Estimated by a model fitted to DFT

surrogate r2SCAN+rVV10 run on hexagonal MgB2(10-11)/cubic SnTe(111) stack (remark: this method failed a lab check: work of separation) finished: work of separation = 0.91 J/m²
surrogate r2SCAN+rVV10 run on Pa-3 PdAs2(111) on P4/nmm LaOF(101) (remark: this method failed a lab check: work of separation) finished: work of separation = 1.06 J/m²
surrogate r2SCAN+rVV10 run on I-42d AgGaTe2(110) on Fm-3m KCl(110) finished: work of separation = 0.43 J/m²
surrogate r2SCAN+rVV10 run on P42/mnm IrO2(101) on P63/mmc Os(0001) finished: work of separation = 3.36 J/m²